| Crystal | Symmetry | Case | Functional | Remark | Result |
|---|---|---|---|---|---|
| CdGaSbSe | R3m | Mn on Ga's site, in the growth that favours it most | ML-r2SCAN+rVV10 with HSE06 band edges | further charges may be stable | defect formation energy with EF halfway between the VBM and CBM 0.72 eV |
| monoclinic AsGeSbZn | No. 9 | aluminum replacing germanium, in the growth environment that most promotes this defect | ML-r2SCAN+rVV10 with HSE06 band edges | further charges may be stable | defect formation energy with EF halfway between the VBM and CBM 0.03 eV |
| orthorhombic cadmium diphosphide | - | oxygen replacing phosphorus, in the growth environment that most promotes this defect | ML-r2SCAN with HSE06 band edges | further charges may be stable | defect formation energy with EF halfway between the VBM and CBM 2.25 eV |
| V2Te2O9 | P212121 | Ta on V's site | an ML model of the study of a defect (r2SCAN, against HSE06's band edges, with one trapped carrier's self-interaction removed) | further charges may be stable | defect formation energy E_f (EF at midgap, most favorable chemical potentials) 0.45 eV |
| rhombohedral indium fluoride | No. 167 | fluorine self-interstitial, in the growth environment that most promotes this defect | ML-r2SCAN with HSE06 band edges | further charges may be stable | defect formation energy with EF halfway between the VBM and CBM 1.44 eV |
| orthorhombic cadmium zinc selenide CdZnSe2 | No. 31 | carbon replacing selenium, in the growth environment that most promotes this defect | ML-r2SCAN+rVV10 with HSE06 band edges | further charges may be stable | defect formation energy with EF halfway between the VBM and CBM 4.04 eV |
| hexagonal mercury beryllium selenide HgBeSe2 | No. 186 | phosphorus interstitial | an ML model of the study of a defect (r2SCAN+rVV10, against HSE06's band edges) | further charges may be stable | defect formation energy E_f (EF at midgap, most favorable chemical potentials) 2.52 eV |
| orthorhombic Br6La3N | No. 61 | nitrogen self-interstitial, in the growth environment that most promotes this defect | ML-r2SCAN with HSE06 band edges | further charges may be stable | defect formation energy with EF halfway between the VBM and CBM 2.88 eV |
| triclinic samarium silver uranium oxide SmAgUO5 | No. 2 | vacant oxygen site, in the growth environment that most promotes this defect | ML-r2SCAN with HSE06 band edges | further charges may be stable | defect formation energy with EF halfway between the VBM and CBM 2.38 eV |
| cubic AsBa3Cl3 | No. 221 | chlorine self-interstitial, in the growth environment that most promotes this defect | ML-r2SCAN+rVV10 with HSE06 band edges | further charges may be stable | defect formation energy with EF halfway between the VBM and CBM 0.56 eV |
| rhombohedral tungsten disulfide | No. 160 | phosphorus replacing sulfur, in the growth environment that most promotes this defect | ML-r2SCAN+rVV10 with HSE06 band edges | further charges may be stable | defect formation energy with EF halfway between the VBM and CBM 0.36 eV |
| rhombohedral gallium aluminum phosphide GaAlP2 | No. 160 | silicon replacing aluminum, in the growth environment that most promotes this defect | ML-r2SCAN with HSE06 band edges | further charges may be stable | defect formation energy with EF halfway between the VBM and CBM 0.01 eV |
| trigonal barium magnesium tantalate | No. 164 | magnesium-on-barium antisite, in the growth environment that most promotes this defect | ML-r2SCAN with HSE06 band edges | further charges may be stable | defect formation energy with EF halfway between the VBM and CBM 1.79 eV |
| NbON | P21/c | O vacancy, in the growth that favours it most | ML-r2SCAN with HSE06 band edges | further charges may be stable | defect formation energy with EF halfway between the VBM and CBM 0.23 eV |
| La3CdAlS7 | P63 | La on Cd's site, in the growth that favours it most | ML-r2SCAN with HSE06 band edges | further charges may be stable | defect formation energy with EF halfway between the VBM and CBM 0.88 eV |
| Zr2Pt2GaSb | I-42d | S on Sb's site, in the growth that favours it most | ML-r2SCAN with HSE06 band edges | further charges may be stable | defect formation energy with EF halfway between the VBM and CBM 2.20 eV |
| tetragonal magnesium zinc oxide Mg3ZnO4 | No. 123 | chlorine replacing oxygen, in the growth environment that most promotes this defect | ML-r2SCAN with HSE06 band edges | further charges may be stable | defect formation energy with EF halfway between the VBM and CBM 2.57 eV |
| triclinic gold indium oxide AuIn3O6 | No. 2 | scandium replacing gold | an ML model of the study of a defect (r2SCAN, against HSE06's band edges, with one trapped carrier's self-interaction removed) | further charges may be stable | defect formation energy E_f (EF at midgap, most favorable chemical potentials) 1.08 eV |
| triclinic As8O5S15Te4 | No. 1 | terbium replacing arsenic, in the growth environment that most promotes this defect | ML-r2SCAN with HSE06 band edges | further charges may be stable | defect formation energy with EF halfway between the VBM and CBM 1.53 eV |
| Zn2Ti3O8 | P21/c | Ti on Zn's site, in the growth that favours it most | ML-r2SCAN with HSE06 band edges | further charges may be stable | defect formation energy with EF halfway between the VBM and CBM -2.39 eV |
| monoclinic gallium aluminum nitride Ga3AlN4 | No. 6 | oxygen replacing nitrogen, in the growth environment that most promotes this defect | ML-r2SCAN with HSE06 band edges | further charges may be stable | defect formation energy with EF halfway between the VBM and CBM 0.21 eV |
| monoclinic Ag2CdS2Se2Si | No. 5 | indium replacing cadmium, in the growth environment that most promotes this defect | ML-r2SCAN with HSE06 band edges | further charges may be stable | defect formation energy with EF halfway between the VBM and CBM 0.42 eV |
| trigonal calcium magnesium nitride | No. 164 | selenium replacing nitrogen, in the growth environment that most promotes this defect | ML-r2SCAN with HSE06 band edges | further charges may be stable | defect formation energy with EF halfway between the VBM and CBM 2.05 eV |
| monoclinic hafnium oxide | No. 14 | niobium replacing hafnium, in the growth environment that most promotes this defect | ML-r2SCAN with HSE06 band edges | further charges may be stable | defect formation energy with EF halfway between the VBM and CBM 0.23 eV |
| LiGeAlO4 | I-4 | Li vacancy, in the growth that favours it most | ML-r2SCAN with HSE06 band edges | further charges may be stable | defect formation energy with EF halfway between the VBM and CBM 1.40 eV |
| tetragonal barium lanthanum chromium oxide BaLa2Cr2O7 | No. 139 | potassium replacing barium, in the growth environment that most promotes this defect | ML-r2SCAN with HSE06 band edges | further charges may be stable | defect formation energy with EF halfway between the VBM and CBM -0.57 eV |
| monoclinic Cu2SSiTe3Zn | No. 8 | manganese replacing silicon | an ML model of the study of a defect (r2SCAN, against HSE06's band edges) | further charges may be stable | defect formation energy E_f (EF at midgap, most favorable chemical potentials) 0.47 eV |
| Cd8Te7Se | F-43m | Tb on Cd's site, in the growth that favours it most | ML-r2SCAN+rVV10 with HSE06 band edges | further charges may be stable | defect formation energy with EF halfway between the VBM and CBM 0.94 eV |
| monoclinic Cd3Se2Te | No. 9 | chlorine replacing selenium | an ML model of the study of a defect (r2SCAN+rVV10, against HSE06's band edges, with one trapped carrier's self-interaction removed) | further charges may be stable | defect formation energy E_f (EF at midgap, most favorable chemical potentials) 0.05 eV |
| monoclinic GeS3Si | No. 4 | lithium replacing silicon, in the growth environment that most promotes this defect | ML-r2SCAN with HSE06 band edges | further charges may be stable | defect formation energy with EF halfway between the VBM and CBM 1.12 eV |
| tetragonal strontium magnesium tungstate | - | yttrium replacing strontium, in the growth environment that most promotes this defect | ML-r2SCAN with HSE06 band edges | further charges may be stable | defect formation energy with EF halfway between the VBM and CBM -0.52 eV |
| MgZnO2 | Pmc21 | Ce on Mg's site, in the growth that favours it most | ML-r2SCAN with HSE06 band edges | further charges may be stable | defect formation energy with EF halfway between the VBM and CBM 0.34 eV |